Crystal, Method, Specific interfacial energy [J/m^2]
"TaV2 contact to Si (001), with segregated B", ML-r²SCAN, 0.2
NbRh contact to Ga2AsSb (001), ML-r²SCAN, 0.5
"Ti2Cu3 contact to Si (111), with segregated Se", ML-r²SCAN, -0.4
La contact to BP (001), ML-r²SCAN, -1.6
MgEr contact to InAlAs2 (110), ML-r²SCAN, -1.6
Sc3RuC4 contact to BeTe (001), ML-r²SCAN, -0.1
Pt3Ga contact to InAs (001), ML-r²SCAN, 0.5
HfN on Si(111), ML-r²SCAN, 1.3